{"compound": "ZrTaMnO6", "space_group": "P42nm, No. 102", "method": "ML-r2SCAN+U", "CBM effective mass [m_0]": 8}
{"compound": "dysprosium oxysulfide (Dy2O2S)", "space_group": "P-3m1, No. 164", "method": "ML-DFT (r2SCAN)", "CBM effective mass [m_0]": 0.7}
{"compound": "ReTe4P2O3F14", "space_group": "Cmc21", "method": "ML-r2SCAN+rVV10", "CBM effective mass [m_0]": 13}
{"compound": "TiSn3Ge4O16", "space_group": "P2, No. 3", "method": "ML-DFT (r2SCAN)", "CBM effective mass [m_0]": 0.5}
{"compound": "BaCa3Si2", "space_group": "Pmc21", "method": "ML-DFT (r2SCAN)", "CBM effective mass [m_0]": 0.3}
{"compound": "copper(I) tetracyanoborate (CuBC4N4)", "space_group": "P-43m, No. 215", "method": "ML-HSE06 with spin-orbit coupling where it matters, over all directions", "CBM effective mass [m_0]": 3}
{"compound": "HgGaBr4", "space_group": "P-1, No. 2", "method": "ML-r2SCAN+rVV10", "CBM effective mass [m_0]": 1.0}
{"compound": "FeNbO2F4", "space_group": "P-3, No. 147", "method": "ML-r2SCAN+U", "CBM effective mass [m_0]": 20}
{"compound": "Na2ZrSe2S", "space_group": "P-1, No. 2", "method": "ML-DFT (r2SCAN)", "CBM effective mass [m_0]": 1.1}
{"compound": "(OF2)(PF5)", "space_group": "Pm, No. 6", "method": "ML-r2SCAN+rVV10", "CBM effective mass [m_0]": 10}
{"compound": "Fr2ZnSe2", "space_group": "Ibam, No. 72", "method": "ML-DFT (r2SCAN)", "CBM effective mass [m_0]": 0.22}
{"compound": "Li2Cd3GeTe4S2", "space_group": "P1", "method": "ML-DFT (r2SCAN)", "CBM effective mass [m_0]": 0.3}
{"compound": "AgCrSnO2S2", "space_group": "Imm2, No. 44", "method": "ML-DFT (r2SCAN)", "CBM effective mass [m_0]": 0.4}
{"compound": "Ge(TeO3)2", "space_group": "P21/c, No. 14", "method": "ML-DFT (r2SCAN)", "CBM effective mass [m_0]": 1.8}
{"compound": "Hf3Co4Ga2As2", "space_group": "I-42d, No. 122", "method": "ML-DFT (r2SCAN)", "CBM effective mass [m_0]": 2.1}
{"compound": "MgCd4Te5", "space_group": "R3m, No. 160", "method": "ML-r2SCAN+rVV10", "CBM effective mass [m_0]": 0.12}